However they are worded, all statements below give machine-learned estimates of the named method's results, not calculations or measurements. Some random noise has been added.

The surrogate HSE06 functional places the association energy (energy released on pairing) for neutral defects for the selenium-nickel pair (SeSi–NiGe) in zinc-blende SiGe (ordered alloy structure) at about 2.19 eV.
The capture energy (drop in energy on adding one neutral interstitial to the neutral cluster) for a dopant-vacancy complex of composition Mg3V in Ge after capturing interstitial Ag, according to surrogate HSE06, is 2.7 eV.
Within surrogate HSE06, the binding energy (positive if they attract) (between neutral defects) for the silver–beryllium complex (Ag$_\text{i}$–Be$_\text{Si}$) in diamond cubic elemental silicon comes to 1.8 eV.
The surrogate HSE06 number for the stepwise interstitial binding energy of diamond-cubic Ge (Fd-3m) containing one Li atom in an interstitial position attached to a vacant site bordered by one In in substitutional positions (remark: all defects neutral) is about 1.65 eV.
What does surrogate HSE06 give for the binding energy Eb (energy released on pairing) for neutral pair from neutral constituents of the zirconium–sodium complex (Zrᵢ–Naᵢ) in Ge? 0.89 eV.
The value we adopt for the surrogate HSE06 pair binding energy (isolated defects minus complex) for neutral pair from neutral constituents of an interstitial Mn atom next to an interstitial Mn atom in diamond-cubic germanium is 2.45 eV.
